Machine-learning estimates, not calculations

formula	method	remark	work of separation [J m-2]
osmium diantimonide (010) covered by fcc cobalt(110)	ML-estimated r2SCAN+rVV10	this method failed a lab check: work of separation	2.15
CoPt(101) covered by niobium carbide (100)	ML-estimated r2SCAN+rVV10	-	2.67
potassium aurate (011) covered by Ca$_3$SnO(110)	ML-estimated r2SCAN+rVV10	-	1.19
zinc selenide (100) covered by lanthanum monoselenide (100)	ML-estimated r2SCAN+rVV10	this method failed a lab check: work of separation	0.99
P42/mnm MoO2(101) on P42/mnm MnF2(101)	ML-estimated r2SCAN+rVV10	this method failed a lab check: work of separation	2.32
chromium(110) covered by Co$_2$FeGa(100)	ML-estimated r2SCAN+rVV10	-	4.02
barium orthostannate (001) covered by nickel(II) sulfide (11$\bar{2}$0)	ML-estimated r2SCAN+rVV10	this method failed a lab check: work of separation	0.57
thallium bismuth telluride (0001) covered by Te$_4$O$_9$(0001)	ML-estimated r2SCAN+rVV10	-	0.38
titanium diboride (10$\bar{1}$1) covered by ScPt$_3$(100)	ML-estimated r2SCAN+rVV10	-	4.18
sodium yttrium sulfide (0001) covered by titanium nitride (100)	ML-estimated r2SCAN+rVV10	this method failed a lab check: work of separation	0.32
rhodium(001) on top of dinickel silicide (210)	ML-estimated r2SCAN+rVV10	this method has passed no lab check, and failed one on pairs that react	4.6
Cmcm Pd3Te2(110) on R-3m NaLuS2(10-14)	ML-estimated r2SCAN+rVV10	this method failed a lab check: work of separation	0.67
ZrMo$_2$(100) covered by ThRh$_3$(110)	ML-estimated r2SCAN+rVV10	-	5.23
lithium hexafluorozirconate (10$\bar{1}$0) covered by technetium(0001)	ML-estimated r2SCAN+rVV10	this method failed a lab check: work of separation	0.48
gadolinium orthogallate (100) covered by nickel antimonide (10$\bar{1}$0)	ML-estimated r2SCAN+rVV10	this method failed a lab check: work of separation	0.77
P-3m1 Ti2O(01-11) on Fddd TiSi2(111)	ML-estimated r2SCAN+rVV10	-	2.78
BaAg$_5$(0001) covered by thallium(0001)	ML-estimated r2SCAN+rVV10	-	1.38
Cu$_3$Au(111) covered by TiW(111) [bcc (111)]	ML-estimated r2SCAN+rVV10	-	3.37
niobium(110) covered by cesium(110)	ML-estimated r2SCAN+rVV10	-	0.71
Fd-3m SrPd2(100) on F-43m BeTe(100)	ML-estimated r2SCAN+rVV10	this method failed a lab check: work of separation	2.28
arsenic pentoxide (100) covered by zinc rhodium oxide (100)	ML-estimated r2SCAN+rVV10	-	2.04
AlGaAs$_2$(001) [zincblende (100)] covered by cobalt monoboride (210)	ML-estimated r2SCAN+rVV10	this method failed a lab check: work of separation	1.74
ZrCoBi(100) covered by platinum diselenide (0001)	ML-estimated r2SCAN+rVV10	this method failed a lab check: work of separation	1.28
palladium(100) covered by Pd$_{20}$Te$_7$(11$\bar{2}$0)	ML-estimated r2SCAN+rVV10	-	2.85
platinum manganese (001) covered by Pd$_{13}$Te$_3$(100)	ML-estimated r2SCAN+rVV10	-	3.62
cesium(110) covered by dicobalt boride (211)	ML-estimated r2SCAN+rVV10	-	1
diiridium phosphide (111) covered by Pd$_7$Se$_4$(010)	ML-estimated r2SCAN+rVV10	-	2.66
Imm2 Cu2SnTe3(010) on Pm-3m TbMg(100)	ML-estimated r2SCAN+rVV10	-	2.45
gold(111) on top of magnesium silicon nitride (100)	ML-estimated r2SCAN+rVV10	this method failed its lab check	1.39
tin dioxide (100) covered by copper germanide (100)	ML-estimated r2SCAN+rVV10	this method failed a lab check: work of separation	1
I-42d CuInTe2(001) on F-43m TmNiSb(100)	ML-estimated r2SCAN+rVV10	-	1.76
palladium silicide (10$\bar{1}$0) covered by bismuth iridate (111)	ML-estimated r2SCAN+rVV10	-	2.46